Surrogate-model predictions

{"formula": "cubic diamond (carbon)", "case": "O–Sn defect pair (O_i–Sn_C)", "xc": "surrogate HSE", "Eb (positive means attraction) for Sn_C^{×} + O_i^{×} + h⁺ → (Sn_C–O_i)^{•} [eV]": 1.04}